Please note that all values here are machine-learned estimates of the indicated method's results, not actual calculations or measurements. Some random noise has been added.

The estimated r2SCAN value of the interface segregation energy (referenced to the dopant inside the semiconductor, negative if the best interface site attracts it) for Sn occupying one Si site located at the SiGe(001)/Sr boundary (remark: an idealized interface) is -0.8 eV.
Result for an interface between Mo3Ga (relaxed from COD 4003990) and Si(111) containing a single Sc interstitial (remark: an idealized interface), estimated r2SCAN level, interface segregation energy: -2.81 eV.
Estimated r2SCAN puts the segregation energy per dopant atom for CaGe on Ge(001) with the Co interstitial at the interface (remark: an idealized interface) at -0.94 eV.
Estimated segregation energy (minimum dopant energy over interface sites minus its energy within the semiconductor) for Te at a site normally held by Si at the interface that SiGe(110) forms with Hf5Si3 (remark: an idealized interface) (estimated r2SCAN): -2.4 eV.
Estimated r2SCAN bulk-to-interface segregation energy for the Mo3Si/SiGe(110) interface with the Te-on-Si substitution (remark: an idealized interface): -1.86 eV.
If you need the segregation energy per atom (most stable interface position minus a position inside the semiconductor) for an extra F atom between lattice sites at the interface of HfGe on Si(110) (remark: an idealized interface), estimated r2SCAN gives -1.6 eV.
If you need the dopant segregation energy (best interface site relative to the semiconductor interior, negative if the interface is preferred) for the CoAl/Si(001) heterointerface hosting C substituting for Si (remark: an idealized interface), estimated r2SCAN gives -0.20 eV.
Our estimated r2SCAN estimate of the segregation energy for Sb at a site normally held by Si at the interface that Si(001) forms with TiAl2 (relaxed from COD 1528043) (remark: an idealized interface) is -0.2 eV.
According to estimated r2SCAN, the energy of segregation (dopant at the optimal interface site minus dopant in the semiconductor) for the V (bcc)/SiGe(110) interface with the Sc_i defect (remark: an idealized interface) equals -3.0 eV.
With the estimated r2SCAN functional, the segregation energy for interstitial C at the plane of contact between Y3Si5 and SiGe(110) (remark: an idealized interface) works out to -1.95 eV.
